Estimated by a model fitted to DFT

Crystal; Theory; Remark; Result
R-3m Sr2NBr(10-11) on Pnnm Bi2O2S(021); estimated r2SCAN+rVV10; -; interface separation energy 0.97 J m⁻²
hexagonal TaB2(10-11)/tetragonal NbAs(103); estimated r2SCAN+rVV10; -; interface separation energy 2 J m⁻²
CsCl-type NdZn(100)/β-W(100); estimated r2SCAN+rVV10; -; interface separation energy 3.99 J m⁻²
C15 PrMg2(110)/rhombohedral RbLuS2(10-14); estimated r2SCAN+rVV10; this method failed a lab check: work of separation; interface separation energy 0.82 J m⁻²
I4/m Ti5Te4(110) on R-3m Bi2Te2Se(0001); estimated r2SCAN+rVV10; this method failed a lab check: work of separation; interface separation energy 0.37 J m⁻²
marcasite-type CuSe2(001)/rhombohedral Y6WO12(01-12); estimated r2SCAN+rVV10; this method failed a lab check: work of separation; interface separation energy 0.79 J m⁻²
α-V3S(101)/CsCl-type LiTl(110); estimated r2SCAN+rVV10; -; interface separation energy 1.86 J m⁻²
tetragonal Ta5Si3(110)/monoclinic SrBi2O4(100); estimated r2SCAN+rVV10; this method failed a lab check: work of separation; interface separation energy 1.55 J m⁻²
β-ThCl4(101)/cubic CaO(100); estimated r2SCAN+rVV10; -; interface separation energy 0.31 J m⁻²
tetragonal TiAl(101)/α-Pt2Si(100); estimated r2SCAN+rVV10; -; interface separation energy 3.58 J m⁻²
cubic FeNi3(110)/AlB2-type YSi2(11-20); estimated r2SCAN+rVV10; -; interface separation energy 3.27 J m⁻²
β-Mo2N(100)/bcc W(110); estimated r2SCAN+rVV10; -; interface separation energy 4.47 J m⁻²
cubic VH2(111)/orthorhombic Ca3VN3(010); estimated r2SCAN+rVV10; this method failed a lab check: work of separation; interface separation energy 0.97 J m⁻²
Pmmn RuB2(110) on Pnma NdScO3(100); estimated r2SCAN+rVV10; this method failed a lab check: work of separation; interface separation energy 2.08 J m⁻²
hexagonal Zn(0001)/rhombohedral MoB2(10-14); estimated r2SCAN+rVV10; -; interface separation energy 2.05 J m⁻²
Rh(001) on top of N-ended ε-Fe2N-type Ta2N(11−21); estimated r2SCAN+rVV10; this method has passed no lab check, and failed one on pairs that react; work of interfacial separation per unit area 3.82 J m⁻²
hexagonal YB2(10-11)/D03 LaMg3(111); estimated r2SCAN+rVV10; -; interface separation energy 2.25 J m⁻²
cubic MgPd(100)/cubic SiGe(110); estimated r2SCAN+rVV10; this method failed a lab check: work of separation; interface separation energy 2.71 J m⁻²
Pnma PtSi(011) on P63/mmc Hf2S(0001); estimated r2SCAN+rVV10; -; interface separation energy 4.38 J m⁻²
rhombohedral HgIn(01-12)/tetragonal FePt(101); estimated r2SCAN+rVV10; -; interface separation energy 2.17 J m⁻²
hexagonal Hf5Si3(10-10)/orthorhombic Ru5Si3(110); estimated r2SCAN+rVV10; -; interface separation energy 4.87 J m⁻²
orthorhombic ZrSi(010)/orthorhombic Ru5Si3(010); estimated r2SCAN+rVV10; -; interface separation energy 3.96 J m⁻²
orthorhombic NbB(001)/zircon-type HfSiO4(101); estimated r2SCAN+rVV10; this method failed a lab check: work of separation; interface separation energy 1.95 J m⁻²
Ta(110) on top of β-NaFeO2-type LiGaO2(010); estimated r2SCAN+rVV10; this method failed a lab check: a work of adhesion's change between two substrates; work of interfacial separation per unit area 2.6 J m⁻²